Surrogate-model predictions

Compound; Symmetry; System; Functional; Result
hexagonal lanthanum(III) oxide; P-3m1; C substituting for O adjacent to interstitial Mn; surrogate HSE; binding energy (positive if they attract) (C_O(0) + Mn_i(+1) → C_O–Mn_i(+1)) 1.82 eV
β-trisilicon tetranitride; P6₃/m; Fe substituting for Si adjacent to Ti substituting for Si; ML-predicted HSE; binding energy (positive if they attract) (Fe_Si(0) + Ti_Si(0) → Fe_Si–Ti_Si(0)) 0.23 eV
monoclinic zirconium oxide; P2₁/c; As substituting for O adjacent to N substituting for O; ML-estimated HSE; binding energy (positive if they attract) (As_O(+1) + N_O(-1) → As_O–N_O(0)) 1.31 eV
diamond cubic Si; Fd-3m; Ag on Si's site next to Au on Si's site; ML-estimated HSE; binding energy (positive if they attract) (Fermi level at mid-gap) 1.72 eV
diamond-cubic Ge; Fd-3m; Si on Ge's site next to interstitial K; surrogate HSE; binding energy (positive if they attract) (Fermi level at the conduction band's bottom) 0.03 eV
zinc blende aluminium arsenide; F-43m; F substituting for As adjacent to Lu substituting for Al; ML-estimated HSE; binding energy (positive if they attract) (Fermi level at mid-gap) 1.12 eV
cubic scandium(III) oxide; -; C substituting for O adjacent to N substituting for O; surrogate HSE; binding energy (positive if they attract) (between neutral defects) 2.58 eV
rutile germanium oxide; -; B substituting for Ge adjacent to Br substituting for O; ML-estimated HSE; binding energy (positive if they attract) (B_Ge(0) + Br_O(+1) → B_Ge–Br_O(+1)) 1.63 eV
CaF2; Fm-3m; F on Ca's site next to N on F's site; estimated HSE; binding energy (positive if they attract) (between neutral defects) 3.83 eV
ceria (CeO2); Fm-3m; Zr on Ce's site next to interstitial N; ML-estimated HSE; binding energy (positive if they attract) (Zr_Ce(0) + N_i(0) → Zr_Ce–N_i(0)) 0.55 eV
hexagonal gallium(III) nitride; -; Te substituting for N adjacent to interstitial Mn; ML-HSE; binding energy (positive if they attract) (between neutral defects) 0.16 eV
θ-Al2O3; C2/m; Ga on Al's site next to interstitial K; ML-HSE; binding energy (positive if they attract) (Ga_Al(0) + K_i(-1) → Ga_Al–K_i(-1)) 1.01 eV
monoclinic gallia; -; Nb substituting for Ga adjacent to interstitial Cr; estimated HSE; binding energy (positive if they attract) (Nb_Ga(+2) + Cr_i(+3) → Nb_Ga–Cr_i(+5)) -1.77 eV
CuAu-I ordered In₀.₅Ga₀.₅As; -; Ta substituting for Ga adjacent to interstitial Na, alloy in an ordered configuration; estimated HSE; binding energy (positive if they attract) (Ta_Ga(0) + Na_i(+1) → Ta_Ga–Na_i(+1)) 0.19 eV
rhombohedral lanthanum aluminum oxide; -; Be substituting for Al adjacent to Re substituting for Al; surrogate HSE; binding energy (positive if they attract) (Fermi level at mid-gap) 0.49 eV
ZB gallium(III) arsenide; -; antisite As on the Ga sublattice adjacent to Mn substituting for Ga; estimated HSE; binding energy (positive if they attract) (As_Ga(+1) + Mn_Ga(-1) → As_Ga–Mn_Ga(0)) 0.5 eV
4H-SiC; P63mc; Ag on Si's site next to Ni on C's site; ML-predicted HSE; binding energy (positive if they attract) (Ag_Si(-1) + Ni_C(0) → Ag_Si–Ni_C(-1)) 2.94 eV
zinc blende ZnTe; -; In substituting for Zn adjacent to S substituting for Te; estimated HSE; binding energy (positive if they attract) (In_Zn(+1) + S_Te(0) → In_Zn–S_Te(+1)) 0.16 eV
alpha-SnO; P4/nmm; F on O's site next to La on Sn's site; surrogate HSE; binding energy (positive if they attract) (between neutral defects) 0.91 eV
c-indium sesquioxide; -; P substituting for In adjacent to interstitial Li; ML-HSE; binding energy (positive if they attract) (P_In(+2) + Li_i(+1) → P_In–Li_i(+3)) -0.12 eV
zinc-blende GaSb; F-43m; B on Ga's site next to a vacancy of Sb; ML-predicted HSE; binding energy (positive if they attract) (Fermi level at the valence band's top) 0.02 eV
zinc blende ZnSe; F-43m; W substituting for Zn adjacent to interstitial O; estimated HSE; binding energy (positive if they attract) (Fermi level at mid-gap) 0.29 eV
anatase titania; -; C substituting for O adjacent to Cl substituting for O; ML-HSE; binding energy (positive if they attract) (C_O(+2) + Cl_O(+1) → C_O–Cl_O(+3)) 0.32 eV
monoclinic hafnium dioxide; P2₁/c; Be substituting for Hf adjacent to Ti substituting for Hf; surrogate HSE; binding energy (positive if they attract) (Fermi level at mid-gap) 0.32 eV
alpha-quartz silicon dioxide; -; B substituting for Si adjacent to interstitial Cu; estimated HSE; binding energy (positive if they attract) (between neutral defects) 6.24 eV
B1 magnesia; -; Sn substituting for Mg adjacent to a native Mg interstitial; surrogate HSE; binding energy (positive if they attract) (Sn_Mg(+2) + Mg_i(+2) → Sn_Mg–Mg_i(+4)) -1.79 eV
HfZrO4; Pc; Al on Zr's site next to interstitial N, an ordered alloy; ML-estimated HSE; binding energy (positive if they attract) (Fermi level at mid-gap) 0.51 eV
wurtzite aluminium nitride; P6₃mc; B substituting for Al adjacent to interstitial Be; ML-predicted HSE; binding energy (positive if they attract) (Fermi level at the conduction band's bottom) 1.2 eV
indium gallium zinc oxide; P2/m; La substituting for Zn adjacent to interstitial vanadium, alloy in an ordered configuration; ML-estimated HSE; binding energy (positive if they attract) (Fermi level at the conduction band's bottom) 0.25 eV
wurtzite zinc(II) oxide; -; Sr substituting for Zn adjacent to interstitial F; estimated HSE; binding energy (positive if they attract) (Sr_Zn(0) + F_i(0) → Sr_Zn–F_i(0)) 0.6 eV
diamond (carbon); -; substitutional Ag atom adjacent to a substitutional F atom; ML-predicted HSE; binding energy (positive if they attract) (Ag_C(-1) + F_C(+1) → Ag_C–F_C(0)) 6.47 eV
2H-molybdenum(IV) sulfide; P6₃/mmc; Fe substituting for Mo adjacent to interstitial Ni; surrogate HSE; binding energy (positive if they attract) (Fe_Mo(0) + Ni_i(+1) → Fe_Mo–Ni_i(+1)) 0.06 eV